Surrogate-model predictions

Calculations on the (Ta_Hf–Mn_i) defect complex in monoclinic HfO2 (space group P2_1/c) with ML-predicted HSE yield an Eb (Ta_Hf^• + Mn_i^••• ⇌ (Ta_Hf–Mn_i)^••••, energy cost of separating the pair) of -0.46 eV. With ML-estimated HSE, we obtain for As on C's site next to Ta on C's site in 4H-SiC (space group P63mc) an Eb (neutral pair from neutral constituents, energy cost of separating the pair) of 0.62 eV. Calculations on the (Pt_Si–Mn_i) defect complex in diamond cubic Si (space group Fd-3m) with surrogate HSE yield an Eb (Fermi level at the valence band maximum, energy cost of separating the pair) of 0.46 eV. With estimated HSE, we obtain for Fe on Al's site next to interstitial Fe in θ-Al2O3 (space group C2/m) an Eb (Fe_Al′ + Fe_i^• ⇌ (Fe_Al–Fe_i)^×, energy cost of separating the pair) of 1.37 eV. With ML-predicted HSE, we obtain for the (Fe_Si–Se_O) defect complex in α-quartz SiO2 (space group P3_221) an Eb (neutral pair from neutral constituents, energy cost of separating the pair) of 1.89 eV. Calculations on the (Si_Ga–Ni_i) defect complex in wurtzite GaN (space group P6_3mc) with ML-HSE yield an Eb (neutral pair from neutral constituents, energy cost of separating the pair) of 0.05 eV.